Rough figures, taken from calculations and perturbed at random

| crystal | space group | system | functional | remark | result |
|---|---|---|---|---|---|
| InGaZnO$_{4}$ (indium gallium zinc oxide) | P2/m | O$_{i}$–O$_{i}$ complex, an ordered alloy | approximate hybrid DFT (HSE06) | - | pair binding energy (neutral pair from neutral constituents, positive means attraction) -0.52 eV |
| ZnTe (zinc telluride) | F$\bar{4}$3m | H$_{i}$–H$_{i}$ complex | approximate hybrid DFT (HSE06) | - | pair binding energy (neutral pair from neutral constituents, positive means attraction) 3.25 eV |
| monoclinic ZrO2 | P21/c | Ca on Zr's site next to N on O's site | approximate hybrid DFT (HSE06) | the host may rearrange around Ca_Zr–N_O(0); the host may rearrange around Ca_Zr(0) | pair binding energy (neutral pair from neutral constituents, positive means attraction) 2.88 eV |
| corundum (aluminium oxide) | - | Va$_{Al}$–F$_{O}$ complex | approximate hybrid DFT (HSE06) | v_Al can rearrange into a lower defect | pair binding energy (neutral pair from neutral constituents, positive means attraction) 7.99 eV |
| elemental silicon-I | - | Pt$_{Si}$–Ge$_{Si}$ complex | approximate hybrid DFT (HSE06) | - | pair binding energy (Ge$_{Si}^{×}$ + Pt$_{Si}^{••}$ → (Ge$_{Si}$–Pt$_{Si}$)$^{••}$, positive means attraction) -0.58 eV |
| β-trisilicon tetranitride | - | Va$_{N}$–Ge$_{Si}$ complex | approximate hybrid DFT (HSE06) | - | pair binding energy (Ge$_{Si}^{×}$ + Va$_{N}^{•••}$ → (Ge$_{Si}$–Va$_{N}$)$^{•••}$, positive means attraction) 0.31 eV |
| baddeleyite-type hafnium dioxide | - | Va$_{O}$–Ti$_{Hf}$ complex | approximate hybrid DFT (HSE06) | - | pair binding energy (Fermi energy at mid-gap, positive means attraction) 0.76 eV |
| α-quartz germanium oxide | P3$_{1}$21 | Y$_{Ge}$–F$_{O}$ complex | approximate hybrid DFT (HSE06) | the host may rearrange around F_O–Y_Ge(+2); Y_Ge can rearrange into a lower defect; the host may rearrange around Y_Ge(+1) | pair binding energy (F$_{O}^{•}$ + Y$_{Ge}^{•}$ → (F$_{O}$–Y$_{Ge}$)$^{••}$, positive means attraction) 1.05 eV |
| alpha-germanium | - | O$_{i}$–In$_{Ge}$ complex | approximate hybrid DFT (HSE06) | - | pair binding energy (In$_{Ge}$′ + O$_{i}^{×}$ → (In$_{Ge}$–O$_{i}$)′, positive means attraction) -0.06 eV |
| 4H-SiC | P63mc | Al on Si's site next to a vacancy of Si | approximate hybrid DFT (HSE06) | Al_Si–v_Si(0) can rearrange into a lower defect; Al_Si–v_Si can rearrange into a lower defect; v_Si can rearrange into a lower defect | pair binding energy (Al$_{Si}^{×}$ + Va$_{Si}^{×}$ → (Al$_{Si}$–Va$_{Si}$)$^{×}$, positive means attraction) 0.27 eV |
| beta-gallia | - | Va$_{Ga}$–Al$_{Ga}$ complex | approximate hybrid DFT (HSE06) | Al_Ga–v_Ga can rearrange into a lower defect; v_Ga can rearrange into a lower defect | pair binding energy (Al$_{Ga}^{×}$ + Va$_{Ga}$′′′ → (Al$_{Ga}$–Va$_{Ga}$)′′′, positive means attraction) -0.05 eV |
| HfZrO$_{4}$ (hafnium zirconate) | Pc | Va$_{Hf}$–W$_{Hf}$ complex, an ordered alloy | approximate hybrid DFT (HSE06) | W_Hf–v_Hf(-4) may not be converged; W_Hf–v_Hf can rearrange into a lower defect; v_Hf can rearrange into a lower defect; a level of W_Hf–v_Hf may be missing | pair binding energy (W$_{Hf}^{×}$ + Va$_{Hf}$′′′′ → (W$_{Hf}$–Va$_{Hf}$)′′′′, positive means attraction) -0.17 eV |
| alpha-tin(II) oxide | - | N$_{O}$–K$_{Sn}$ complex | approximate hybrid DFT (HSE06) | - | pair binding energy (neutral pair from neutral constituents, positive means attraction) -0.85 eV |
| wurtzite zinc monoxide | - | Sn$_{Zn}$–S$_{O}$ complex | approximate hybrid DFT (HSE06) | - | pair binding energy (S$_{O}^{×}$ + Sn$_{Zn}^{••}$ → (S$_{O}$–Sn$_{Zn}$)$^{••}$, positive means attraction) 0.17 eV |
| Cu2O | Pn-3m | Zn on Cu's site next to interstitial H | approximate hybrid DFT (HSE06) | - | pair binding energy (Zn$_{Cu}^{×}$ + H$_{i}^{×}$ → (Zn$_{Cu}$–H$_{i}$)$^{×}$, positive means attraction) 0.91 eV |
| bixbyite In2O3 | Ia-3 | Al on In's site next to C on O's site | approximate hybrid DFT (HSE06) | Al_In–C_O(+6) may not be converged; C_O(+6) may not be converged | pair binding energy (Al$_{In}^{×}$ + C$_{O}^{••••••}$ → (Al$_{In}$–C$_{O}$)$^{••••••}$, positive means attraction) 0.81 eV |